Surrogate-model predictions

formula; theory; remark; ideal work of separation (W_sep) [J/m2]
cubic Au(110) on an orthorhombic K2S3(100) substrate; ML-estimated r2SCAN+rVV10; this method failed a lab check: work of separation; 0.87